TaTiB6P3 (Immm), (112) surface
functional: ML-r2SCAN
work function: 4.63 eV

Zr$_8$Cu$_{17}$Si$_{18}$Ni$_3$ (C2/m, monoclinic)
functional: ML-r2SCAN
shear modulus: 82 GPa